Neural-network predictions for known or invented materials (not first-principles results)

- NbC(100) (Fm-3m)/ZrH2(112) (I4/mmm) interface, coincidence cell 3: ML-r²SCAN+rVV10 (remark: this method failed a lab check) work per unit area to separate the interface into two free surfaces 2.54 J/m²
- Ti4O5(100) (I4/m)/ZnS(110) (F-43m) interface, coincidence cell 2: ML-r²SCAN+rVV10 (remark: this method failed a lab check) work per unit area to separate the interface into two free surfaces 1.35 J/m²
- RbCaF3(100) (Pm-3m)/SrMg(111) (Pm-3m) interface: ML-r²SCAN+rVV10 (remark: this method failed a lab check) work per unit area to separate the interface into two free surfaces 0.85 J/m²
- MgPd(111) (Pm-3m)/Hf(0001) (P6_3/mmc) interface: ML-r²SCAN+rVV10 (remark: this method failed a lab check) work per unit area to separate the interface into two free surfaces 3.65 J/m²
- BaS(100) (Fm-3m)/Ru(10-10) (P6_3/mmc) interface: ML-r²SCAN+rVV10 (remark: this method failed a lab check) work per unit area to separate the interface into two free surfaces 1.67 J/m²
- Na3OCl(100) (Pm-3m)/InAlO3(100) (Pnma) interface: ML-r²SCAN+rVV10 (remark: this method failed a lab check) work per unit area to separate the interface into two free surfaces 1.63 J/m²
- SrSnO3(001) (Pnma)/Sr3Ti2O7(001) (I4/mmm) interface: ML-r²SCAN+rVV10 (remark: this method failed a lab check) work per unit area to separate the interface into two free surfaces 1.21 J/m²
- P42/mnm TaO2(100) on R-3m Sr2NI(10-14): ML-r²SCAN+rVV10 (remark: this method failed a lab check) work per unit area to separate the interface into two free surfaces 0.87 J/m²
- Fm-3m La(110) on Im-3m W(110): ML-r²SCAN+rVV10 (remark: this method failed a lab check) work per unit area to separate the interface into two free surfaces 2.98 J/m²
- SrMg(110) (Pm-3m)/SrBiO3(10-1) (P2_1/c) interface: ML-r²SCAN+rVV10 (remark: this method failed a lab check) work per unit area to separate the interface into two free surfaces 3.84 J/m²
- MnF2(101) (P4_2/mnm)/MoO2(100) (P4_2/mnm) interface, coincidence cell 3: ML-r²SCAN+rVV10 (remark: this method failed a lab check) work per unit area to separate the interface into two free surfaces 1.75 J/m²
- Pa(110) (I4/mmm)/NbSi2(10-10) (P6_222) interface, coincidence cell 2: ML-r²SCAN+rVV10 (remark: this method failed a lab check) work per unit area to separate the interface into two free surfaces 3.78 J/m²
- TiB(001) (Pnma)/SrHg(100) (Pm-3m) interface: ML-r²SCAN+rVV10 (remark: this method failed a lab check) work per unit area to separate the interface into two free surfaces 2.34 J/m²
- Bi2TeO6(010) (Cmce)/Cd(10-10) (P6_3/mmc) interface, coincidence cell 4: ML-r²SCAN+rVV10 (remark: this method failed a lab check) work per unit area to separate the interface into two free surfaces 1.30 J/m²
- I4/mcm W5Si3(110) on Fm-3m SrS(100): ML-r²SCAN+rVV10 (remark: this method failed a lab check) work per unit area to separate the interface into two free surfaces 1.17 J/m²
- YB4(110) (P4/mbm)/CoSn(0001) (P6/mmm) interface, coincidence cell 2: ML-r²SCAN+rVV10 (remark: this method failed a lab check) work per unit area to separate the interface into two free surfaces 3.84 J/m²